Estimates, from a fitted model

Table. ML-estimated elastic constant c33 [GPa].
Bi4C3O9 = 90
Ho3Mn3Al2Si = 140
GaN0.98O0.02 = 380
germanium carbide (GeC) = 410
RbLiSeO4 = 51
Cs3N = 24
Zn3Ga2As4O14 = 130
Ga0.69Sc0.31N (P63mc) = 270
Mn3B = 290
Mg0.982Ge0.018O2H2 = 50
Ti0.96Hf0.04 = 180
CePdIn5 = 120
Hf5Se3 = 100
Sc0.04Mg0.96 = 67
Eu2Rh3Se3Cl7 = 64
HoNi2P2C = 280